| formula | symmetry | system | theory | remark | result |
|---|---|---|---|---|---|
| lithium niobate-type LiTaO₃(11−20) with a Pb(001) overlayer | - | - | ML-r2SCAN+rVV10 | this method failed a lab check | W_sep 0.37 J/m2 |
| CrGaSe₃ | Cmc2₁ | 300 K | ML-r2SCAN | - | monoisotopic lattice thermal conductivity 10.5 W m-1 K-1 |